Machine-learning estimates, not calculations

Task: estimate the surrogate r2SCAN+rVV10 result for Pm-3n V3Si(111) on Pm-3m Pd3Sn(111).
Answer: work of interfacial separation 3.45 J/m2

Q: What does surrogate r2SCAN+rVV10 give for the Sr(001)–SnO2(100) interface (remark: this method failed a lab check: a work of adhesion's change between two substrates)?
A: The work of separation (WoS) is 2.29 J/m2.

Task: estimate the surrogate r2SCAN+rVV10 result for tetragonal SrTiN2(001) deposited on tetragonal WO3(001).
Answer: work of interfacial separation 0.95 J/m2

Task: estimate the surrogate r2SCAN+rVV10 result for I-4 Zr3Te(100) on Im-3m Li(110).
Answer: work of interfacial separation 1.5 J/m2

Q: What does surrogate r2SCAN+rVV10 give for cubic YIr2(100) deposited on cubic GaP(100) (remark: this method failed a lab check: work of separation)?
A: The work of interfacial separation is 3.99 J/m2.

Q: What does surrogate r2SCAN+rVV10 give for orthorhombic HfSi(001) deposited on rhombohedral NaInS2(10-11) (remark: this method failed a lab check: work of separation)?
A: The work of interfacial separation is 1.4 J/m2.

Task: estimate the surrogate r2SCAN+rVV10 result for cubic RbCaF3(110) deposited on orthorhombic SiSe2(010).
Answer: work of interfacial separation 0.26 J/m2

Q: What does surrogate r2SCAN+rVV10 give for cubic ZrIr3(100) deposited on cubic ZrRh3(111)?
A: The work of interfacial separation is 4.93 J/m2.

Q: What does surrogate r2SCAN+rVV10 give for cubic Nb3Pt(100) deposited on trigonal La2O3(01-11) (remark: this method failed a lab check: work of separation)?
A: The work of interfacial separation is 1.72 J/m2.

Task: estimate the surrogate r2SCAN+rVV10 result for orthorhombic Cu3Sn(001) deposited on trigonal ZrTe2(0001).
Answer: work of interfacial separation 0.48 J/m2

Q: What does surrogate r2SCAN+rVV10 give for trigonal Ge2Sb2Te5(0001) deposited on orthorhombic Ba2ZnBi2(110)?
A: The work of interfacial separation is 0.46 J/m2.

Task: estimate the surrogate r2SCAN+rVV10 result for the Rh(111)–Ni2Si(101) interface (remark: this method has passed no lab check, and failed one on pairs that react).
Answer: work of separation (WoS) 4.69 J/m2

Q: What does surrogate r2SCAN+rVV10 give for Pnma IrGe(001) on I41/a BaWO4(112) (remark: this method failed a lab check: work of separation)?
A: The work of interfacial separation is 0.63 J/m2.

Q: What does surrogate r2SCAN+rVV10 give for chalcopyrite ZnSnSb2(110) deposited on hexagonal CrSi2(10-10)?
A: The work of interfacial separation is 1.97 J/m2.

Q: What does surrogate r2SCAN+rVV10 give for hexagonal BaAg5(11-21) deposited on orthorhombic Ir2Si(010)?
A: The work of interfacial separation is 2.44 J/m2.

Task: estimate the surrogate r2SCAN+rVV10 result for rhombohedral LiRhO2(10-14) deposited on rock-salt LiI(100).
Answer: work of interfacial separation 0.69 J/m2